Machine-learning estimates, not calculations

compound	theory	remark	ideal work of separation (W_sep) [J/m^2]
orthorhombic LaRh(010) on a Heusler Co₂MnGe(110) substrate	ML-predicted r²SCAN+rVV10	-	2.5
Fm-3m Ir(100) on I4/mmm NbPd3(101)	ML-predicted r²SCAN+rVV10	-	5.74
orthorhombic Mo₂C(010) on a CsCl-type YbIn(100) substrate	ML-predicted r²SCAN+rVV10	-	2.98
delafossite PtCoO₂(11-20) on an orthorhombic CaBr₂(100) substrate	ML-predicted r²SCAN+rVV10	this method failed a lab check: work of separation	0.71
P-62m Pd2Ge(10-10) on Fd-3m ScNi2(100)	ML-predicted r²SCAN+rVV10	-	3.86
Pnma Nb2C(201) on P21/m Ir4Si5(001)	ML-predicted r²SCAN+rVV10	-	4.5
P6/mmm ThNi2(10-10) on Cmcm BaZnOS(010)	ML-predicted r²SCAN+rVV10	this method failed a lab check: work of separation	1.28
hexagonal MoC(10-10) on a cubic Ge(110) substrate	ML-predicted r²SCAN+rVV10	this method failed a lab check: work of separation	2.56
P-31c Ti3O(0001) on Fm-3m VH2(111)	ML-predicted r²SCAN+rVV10	-	4.22
rhombohedral KLaO₂(0001) on an orthorhombic AgCu₂PS₄(010) substrate	ML-predicted r²SCAN+rVV10	-	0.32
Fd-3m MgCu2(110) on Fm-3m GeTe(110)	ML-predicted r²SCAN+rVV10	this method failed a lab check: work of separation	1.74
Fd-3m Si(100) on Fm-3m PbTe(110)	ML-predicted r²SCAN+rVV10	-	1.1
hexagonal AlB₂(0001) on a bcc W(110) substrate	ML-predicted r²SCAN+rVV10	-	5.07
trigonal TiTe₂(0001) on a cubic CdTe(100) substrate	ML-predicted r²SCAN+rVV10	this method failed a lab check: work of separation	0.27
Cmcm CrB(010) on Pbam PbZrO3(011)	ML-predicted r²SCAN+rVV10	this method failed a lab check: work of separation	1.67
bcc Cs(110) on a tetragonal HfH₂(112) substrate	ML-predicted r²SCAN+rVV10	-	0.62
Pm-3m ScAl3(110) on Pm-3m YbPd(110)	ML-predicted r²SCAN+rVV10	-	2.41
trigonal ZrSe₂(0001) on a monoclinic Ta₂O₅(100) substrate	ML-predicted r²SCAN+rVV10	-	0.3
P4/nmm BaHfN2(001) on Fm-3m SrO(100)	ML-predicted r²SCAN+rVV10	-	0.49
Cmcm CaTi2O4(021) on I4/mmm In(110)	ML-predicted r²SCAN+rVV10	-	2.07
α-MoB(001) on a tetragonal TiH₂(101) substrate	ML-predicted r²SCAN+rVV10	-	3.23
hexagonal Be(0001) on a cubic YbHg(100) substrate	ML-predicted r²SCAN+rVV10	-	2.58
C15 NdPt₂(100) on a tetragonal NbP(001) substrate	ML-predicted r²SCAN+rVV10	-	3.67
MAX-phase Ti₂GaN(0001) on a rhombohedral B₆P(0001) substrate	ML-predicted r²SCAN+rVV10	this method failed a lab check: work of separation	5.79